## amorphous Zn18S42Te17Se23
ML-r2SCAN meta-GGA results
remark: a learned potential made the glass
zero-frequency dielectric constant: 14.0

## amorphous B2O3-GeO2-Lu2O3 (molar ratio 28.8:56.1:15.1)
ML-r2SCAN meta-GGA results
remark: a learned potential made the glass
zero-frequency dielectric constant: 7.44